{"compound": "Nb (columbium)", "system": "dilute W solute", "method": "ML-DFT (r2SCAN)", "heat of solution from its element [eV]": -0.05}
{"compound": "Zn2SiS4", "space_group": "C222_1, #20", "method": "ML-DFT (r2SCAN)", "shear modulus [GPa]": 30.1}
{"compound": "non-crystalline (ZnO)0.491(SnO2)0.366(Al2O3)0.143", "method": "ML-r²SCAN+rVV10", "remark": "a learned potential made the glass", "density [g/cm³]": 5.46}
{"compound": "rhenium nitride Re3N", "space_group": "P-6m2, #187", "method": "ML-DFT (r2SCAN)", "resistivity at 300 K [μΩ cm]": 13.9}
{"compound": "AuPN2", "space_group": "I-42d", "method": "ML-r²SCAN+rVV10", "mean lattice thermal conductivity with one isotope of each element at 300 K by the Boltzmann equation in r2SCAN [W/(m K)]": 5.7}
{"compound": "non-crystalline Al0.67B0.2Zr0.13O0.9N0.443", "method": "ML-r²SCAN+rVV10", "remark": "a learned potential made the glass", "density [g/cm³]": 3.34}
{"compound": "Ba0.5Sr0.5TiO3/SrZr0.75Sn0.25O3 on Sr0.5Pb0.5ZrO3(001)", "method": "an ML model of a dielectric-dependent hybrid with spin–orbit coupling", "remark": "this method failed a lab check", "hole barrier from the first layer into the second [eV]": 1.03}
{"compound": "KRbSr2La4B12", "space_group": "P-3m1", "method": "ML-DFT (r2SCAN)", "predicted band gap [eV]": 0.00}
{"compound": "ordered Sn0.7Ge0.3", "space_group": "P2_1, #4", "system": "neutral vacant germanium site (VGe), Ge-rich growth conditions", "method": "ML-DFT (r2SCAN)", "formation energy [eV]": 1.65}
{"compound": "Ta2O5(100) with a Tl(0001) overlayer", "method": "ML-r²SCAN+rVV10", "remark": "this method failed a lab check", "work of separation [J/m²]": 0.47}
{"compound": "Li5CuRb intermetallic", "space_group": "R3m, #160", "method": "ML-DFT (r2SCAN)", "bulk modulus [GPa]": 12.0}
{"compound": "orthorhombic Zr3AlN(010) deposited on hexagonal Co(0001)", "method": "ML-r²SCAN+rVV10", "remark": "this method failed a lab check", "work of separation [J/m²]": 4.14}
{"compound": "CsK2MnP2O8", "space_group": "C2/m, #12", "method": "ML-r²SCAN+U", "mean electron effective mass [electron masses]": 7.5}
{"compound": "Mg32Al5Ni8Au35 intermetallic", "space_group": "P4/nmm, #129", "method": "ML-DFT (r2SCAN)", "plasma frequency [eV]": 5.48}
{"compound": "P63/mmc Tm(10-11) on R-3m CdCl2(0001)", "method": "ML-r²SCAN+rVV10 with HSE06 band edges", "remark": "this method failed a lab check; 4f levels left out", "electron barrier [eV]": 0.49}
{"compound": "SrxPb1−xHfO3 (x = 0.5)/PbTiO3 heterojunction, (001) orientation, at the in-plane lattice constant of La0.5Y0.5ScO3", "method": "an ML model of a dielectric-dependent hybrid with spin–orbit coupling", "remark": "this method failed a lab check", "hole barrier from the first layer into the second [eV]": -0.26}